compound	functional	remark	electron barrier [eV]
AuIn2/3C-SiC(001) interface	ML-r2SCAN with HSE06 band edges	this method failed a lab check	0.51
VSb2/GaN(10-10) interface	ML-r2SCAN with HSE06 band edges	this method failed a lab check	0.72
PdTe2/InP(110) interface	ML-r2SCAN with HSE06 band edges	this method failed a lab check	0.46
Ti3Ga/ZnO(000-1) interface	ML-r2SCAN with HSE06 band edges	this method failed a lab check	-0.17
Au2Ga/O-terminated diamond(110) interface	ML-r2SCAN with HSE06 band edges	this method failed a lab check	3.37
LaOs2/GaN(0001) interface	ML-r2SCAN with HSE06 band edges	this method failed a lab check	0.33
Ti5Ge3/N-terminated diamond(111) interface	ML-r2SCAN with HSE06 band edges	this method failed a lab check	0.95
YSe on β-Ga2O3(-201)	ML-r2SCAN with HSE06 band edges	this method failed a lab check	-0.15
VNi2/SiGe(110) interface	ML-r2SCAN with HSE06 band edges	this method failed a lab check	0.68
Ti4P3/Ga2AsSb(001) interface	ML-r2SCAN with HSE06 band edges	this method failed a lab check	0.19
Ti5Ge3/Si(111) interface, with In segregation	ML-r2SCAN with HSE06 band edges	this method failed a lab check	0.39
YB12/Ge(001) interface	ML-r2SCAN with HSE06 band edges	this method failed a lab check	0.49